Predictions of a model fitted to DFT

Sn3In2Se6 [R3]; ML-r²SCAN and r²SCAN+rVV10; high-frequency dielectric constant: 9
NpS3 [Cmcm, no. 63]; ML-hybrid DFT (HSE06); high-frequency dielectric constant: 7.5
Gd2Zr2O7 [C2/m]; ML-hybrid DFT (HSE06); high-frequency dielectric constant: 3.4
K7Gd2H9F22 [P3121, no. 152]; ML-HSE06, on the structure from r²SCAN; ε_∞ (HSE06): 1.9
scheelite GdVO4; ML-hybrid DFT (HSE06); high-frequency dielectric constant: 4.4
KNb3O8 [P-1]; ML-r²SCAN+U and HSE06; high-frequency dielectric constant: 4.1
Y2Cd3Ga2Te3O17 [P312]; ML-hybrid DFT (HSE06); high-frequency dielectric constant: 3.8
Ca9YMg3PO16 [I4mm, no. 107]; ML-DFT (r2SCAN); r2SCAN electronic dielectric constant: 3.4
SrZr(BO3)2 [P63/m, no. 176]; ML-DFT (r2SCAN); r2SCAN electronic dielectric constant: 3.1
LiPSeS [P1, no. 1]; ML-DFT (r2SCAN); r2SCAN electronic dielectric constant: 6.7
CuMn5O12 [C2/m, no. 12]; ML-r²SCAN+U and HSE06; high-frequency dielectric constant: 6.7
TlZnPSe4 [P21, no. 4]; ML-DFT (r2SCAN); high-frequency dielectric constant: 6.8
EuAgF4 [I4/mcm]; ML-r²SCAN and HSE06; high-frequency dielectric constant: 2.8
LaAlGeO5 [Pbam]; ML-DFT (r2SCAN); high-frequency dielectric constant: 3.8
Rb2CrO4 [Pnma]; ML-DFT (r2SCAN); high-frequency dielectric constant: 2.7
La3MnSe6 [P1, no. 1]; ML-hybrid DFT (HSE06); high-frequency dielectric constant: 10
CuAl3O6 [P21/c, no. 14]; ML-DFT (r2SCAN); r2SCAN electronic dielectric constant: 5.6
KMn2HTe2 [Pmmn]; ML-DFT (r2SCAN); high-frequency dielectric constant: 5.6
CaMo2O7 [P2/c, no. 13]; ML-HSE06, on the structure from r²SCAN+U; high-frequency dielectric constant: 3.0
Na3Ca2PaW3O11 [P21212, no. 18]; ML-DFT (r2SCAN); r2SCAN electronic dielectric constant: 5.6
KCuMnS2 [P21, no. 4]; ML-DFT (r2SCAN); high-frequency dielectric constant: 5.2
BaHI [P4/nmm, no. 129]; ML-hybrid DFT (HSE06); high-frequency dielectric constant: 4.1
Cs2Cd(SeO3)2 [R-3m, no. 166]; ML-DFT (r2SCAN); high-frequency dielectric constant: 3.1
BeSi5Ag2As5 [P-1, no. 2]; ML-HSE06, on the structure from r²SCAN; ε_∞ (HSE06): 12
NaRe2O4F7 [P2/c]; ML-r²SCAN and r²SCAN+rVV10; high-frequency dielectric constant: 2.6
NaLaZr2O6 [Imm2, no. 44]; ML-hybrid DFT (HSE06); high-frequency dielectric constant: 4.1
Ta3ZnBiPbO11 [P-1]; ML-hybrid DFT (HSE06); high-frequency dielectric constant: 4.9
Na6Sr2MnSiN6 [P-1]; ML-r²SCAN and HSE06; high-frequency dielectric constant: 4.7
CsFeMo2O8 [C2/c, no. 15]; ML-r²SCAN+U and HSE06; high-frequency dielectric constant: 3.3
ZrSi7Ge2O20 [Cmmm]; ML-DFT (r2SCAN); high-frequency dielectric constant: 3.6
NbAg7Te4S2 [P21/c, no. 14]; ML-hybrid DFT (HSE06); high-frequency dielectric constant: 10
Nb2FePtIn2 [I-42d, no. 122]; ML-DFT (r2SCAN); high-frequency dielectric constant: 25